We used a machine-learned model to estimate what the named method would give for every value below; these are not calculations or measurements. Some random noise has been added.

When an interstitial molybdenum atom at the plane of contact between Ni5Ga3 and Si (111) (remark: an idealized interface) is treated with surrogate r²SCAN, the solute segregation energy (energy with the dopant at its preferred interface site less that with it in the semiconductor) is about -2.6 eV.
Property: minimum segregation energy (interface minus semiconductor interior, at the most favourable site); system: the Na_i defect at the interface of Os (hcp) on Si (110) (remark: an idealized interface); surrogate r²SCAN value: -1.8 eV.
The surrogate HSE06 number for the binding energy (positive if they attract) (between neutral defects) of F on Ge's site next to Sc on Si's site in zinc-blende SiGe (F-43m, an ordered alloy) is about 3.4 eV.
For the complex formed by a substitutional Y impurity at the Si site and a substitutional Be impurity at the Ge site in zinc blende Si0.5Ge0.5 (ordered alloy), surrogate HSE06 gives the complex binding energy for neutral defects (energy released on pairing) as about 1.53 eV.
Estimated relaxed work of separation (cost per unit area of detaching the film, with the impurity on the more favourable face) for Ag (001) on WSi2 (001) (molybdenum disilicide type) with a sheet density of 6.5e14 sulfur atoms per cm² trapped beneath the film (remark: this method has passed no lab check, and failed one on pairs that react) (surrogate r2SCAN+rVV10): 1.2 J m⁻².
